Estimated by a model fitted to DFT

crystal  method  remark  work of separation [J/m2]
monoclinic Ba₂ZnO₃(001)/rhombohedral NaYS₂(101̄4) stack  estimated r2SCAN+rVV10  -  0.79
I41/amd Mo2N(001) on P63/mmc Mg(10-11)  estimated r2SCAN+rVV10  -  2.64
orthorhombic SrSnO₃(001)/perovskite YScO₃(001) stack  estimated r2SCAN+rVV10  -  3.31
tetragonal Na₂HgO₂(001)/orthorhombic KAs(001) stack  estimated r2SCAN+rVV10  -  0.36
hexagonal NiSb(101̄0)/tetragonal Zr₃Te(101) stack  estimated r2SCAN+rVV10  -  2.4
NaF(110) (rock salt type) covered by Ce(111)  estimated r2SCAN+rVV10  this method failed a lab check: a work of adhesion's change between two substrates  0.88
P-31m Ta2N(11-2-1) on I4/mcm Hf2Ge(112)  estimated r2SCAN+rVV10  -  3.58
tetragonal TiGa₃(112)/orthorhombic Gd₃NbO₇(010) stack  estimated r2SCAN+rVV10  this method failed a lab check: work of separation  1.11
F-43m BeSe(110) on Cmm2 V2MoO8(010)  estimated r2SCAN+rVV10  -  1.01
orthorhombic NiSi(001)/orthorhombic MoO₃(100) stack  estimated r2SCAN+rVV10  this method failed a lab check: work of separation  1.57
Fm-3m LiCl(100) on Pnma SrZrO3(010)  estimated r2SCAN+rVV10  -  0.7
hexagonal NbN(101̄1)/cubic CdS(110) stack  estimated r2SCAN+rVV10  this method failed a lab check: work of separation  2.14
fcc Pd(110)/tetragonal Sn(101) stack  estimated r2SCAN+rVV10  -  3.72
I4/m Nb5Se4(100) on Pna21 BiInO3(010)  estimated r2SCAN+rVV10  this method failed a lab check: work of separation  0.89
tetragonal LaCuOSe(100)/hexagonal PrBr₃(101̄0) stack  estimated r2SCAN+rVV10  -  0.39
YVO₄(100) (zircon type) covered by Au(001)  estimated r2SCAN+rVV10  this method failed a lab check: a work of adhesion's change between two substrates  0.63